These notes report only estimates from a machine-learned model of what the named methods would give, not calculations or measurements. Some random noise has been added.

With ML-estimated HSE06, the binding energy (energy released when two neutral defects form a neutral pair) for orthorhombic Si2N2O with a single S interstitial sitting right next to one Mn atom in an interstitial position is about 4.1 eV.
Method: ML-estimated HSE06; property: pair dissociation energy (energy needed to split the neutral pair into isolated neutral defects); structure: the S_O substitutional defect immediately neighbouring the Cl interstitial in TiO2 (P42/mnm); value: about 1.3 eV.
For Ti(0001) on Sr-ended orthorhombic perovskite-type SrHfO3(010) with 0.86 ML of B where the two meet (remark: this method failed a lab check: a work of adhesion's change between two substrates), the relaxed work of adhesion expected from ML-estimated r2SCAN+rVV10 is about 1.5 J/m².
ML-estimated r2SCAN puts the relaxed film-substrate work of separation for an interface holding 6.7e14 C atoms per square centimetre between Ag(111) and Hf-ended aluminium diboride-type HfB2(0001) (remark: not checked against measurements) at 2.2 J/m2.
